- interface of ZnMgSe (Zn content 50%) with Hg0.125Zn0.875S0.25Se0.75 on a (110) GaAs0.4375Sb0.5625 substrate: ML-HSE06 + spin-orbit coupling predicted second layer's gap 1.49 eV